Estimates, from a fitted model

For each compound: ML-estimated resistivity ρ [microhm-centimetres]; ML-estimated Debye temperature θ_D [K]; ML-estimated volume per atom [Å³]
HfSbAu (F-43m, cubic) is 100, 209, 21.0
EuAlPd is 42, 218, 21.5
Li0.08Na0.92Pt2 is 25, 255, 17.50
FeNi2O4 is 190, 451, 10.03
Pt3SmB is 30, 271, 15.66
Tc2Ho is 67, 241, 18.17
Eu2BiO2 is 250, 203, 22.4
PrSb12Au4 is 140, 194, 26.4
Al3AuY is 22, 367, 19.16
Nb0.8Ti0.2CoSb is 140, 363, 17.35
BaLi2Mn2N2 is 490, 335, 15.13
ScPd2Ge2 is 42, 271, 16.83
Sn3EuCe is 100, 192, 28.3
Hf3Si0.25Ge1.75 is 100, 319, 18.73
Cu0.08Ge0.92 is 39, 317, 19.75
Al2MnEu5Li2Ge5 is 220, 258, 23.3
Pt6RuIn4 is 69, 222, 17.00
Pt2GaMn (Fm-3m, cubic) is 27, 220, 14.75
Ni2Ti (Fd-3m, cubic) is 90, 444, 12.40
Rh3GdN is 110, 314, 14.22
Tb0.4Lu0.6 (P63/mmc, hexagonal) is 100, 174, 30.3
Fe3Si0.69P0.31 is 110, 453, 11.50
Pt0.7H0.3 (Fm-3m) is 21, 235, 11.33
Sb3W2 is 190, 270, 21.3